Neither calculated nor measured, every value below is a machine-learned model's estimate of what the named method would find. Some random noise has been added.

ML-predicted r2SCAN puts the dopant segregation energy (best interface site relative to the semiconductor interior, negative if the interface is preferred) for interstitial vanadium at the boundary between Si(001) and a film of Eu (remark: an idealized interface) at -2.80 eV.
Question: For the Ir/Si(001) heterointerface hosting a single Ta interstitial (remark: an idealized interface), what is the interface segregation energy (referenced to the dopant inside the semiconductor, negative if the best interface site attracts it) in ML-predicted r2SCAN? Answer: -2.1 eV.
In the case of the Na interstitial where V4As3 meets Si(111) (remark: an idealized interface), the segregation energy (final minus initial energy as the dopant leaves the semiconductor interior for the best interface site) from ML-predicted r2SCAN is -1.34 eV.
ML-predicted r2SCAN best-site segregation energy for an interstitial B atom placed at the WGe2 (MoSi2 type)-on-Si(111) interface (remark: an idealized interface): about -3.82 eV.
System: an interstitial Ta atom at the junction of BaSi and Si(001) (remark: an idealized interface); functional: ML-predicted r2SCAN; interfacial dopant segregation energy: -1.7 eV.
For the minimum segregation energy (interface minus semiconductor interior, at the most favourable site) of the amorphous Dy2O3/SiGe(001) heterointerface hosting Be on the Si sublattice (remark: an idealized interface; a learned potential made the glass), ML-predicted r2SCAN yields -1.2 eV.
For an interface between Hf and Si(001) containing an interstitial Cr atom (remark: an idealized interface), the ML-predicted r2SCAN segregation energy is -2.1 eV.
What does ML-predicted r2SCAN give for the energy of segregation (dopant at the optimal interface site minus dopant in the semiconductor) of the Mo interstitial at an interface site in the ScRh/SiGe(110) stack (remark: an idealized interface)? -1.6 eV.
Evaluating the segregation energy (minimum dopant energy over interface sites minus its energy within the semiconductor) for Al substituting for Si at the interface of Pd on Si(111) (remark: an idealized interface) with ML-predicted r2SCAN gives -1.38 eV.
In this work, the segregation energy (minimum dopant energy over interface sites minus its energy within the semiconductor) for S occupying one Si site at the buried interface of RhGe (MnP type)-covered Si(001) (remark: an idealized interface) at the ML-predicted r2SCAN level is -1.35 eV.
Method: ML-predicted r2SCAN; property: bulk-to-interface transfer energy (dopant energy at the best interface site minus that in the semiconductor); structure: the Zn_i defect in the interfacial region of Ti5Sn3/Si(001) (remark: an idealized interface); value: -2.6 eV.
At the ML-predicted r2SCAN level, the dopant segregation energy (positive if the dopant prefers the semiconductor interior to every interface site) for one W atom in an interstitial position at the interface that Ge(110) forms with ZrC (remark: an idealized interface) is about -3.52 eV.
The segregation energy per dopant atom for an interstitial W atom at the Rh2Ge/Si(001) interface (remark: an idealized interface), according to ML-predicted r2SCAN, is -2.6 eV.
The ML-predicted r2SCAN data give the segregation energy (negative when the best interface site is more stable than a site inside the semiconductor) for an interstitial O atom where NiGe meets Si(001) (remark: an idealized interface) as 0.0 eV.
Density functional theory with ML-predicted r2SCAN puts the interface segregation energy for the amorphous Ta0.7La0.3O2.2/Si(001) interface with the Mo_i defect (remark: an idealized interface; a learned potential made the glass) at 0.9 eV.
Note that the ML-predicted r2SCAN segregation energy (minimum dopant energy over interface sites minus its energy within the semiconductor) for the Zn_Si substitutional defect at the junction of LaH2 and Si(111) (remark: an idealized interface) is -0.7 eV.
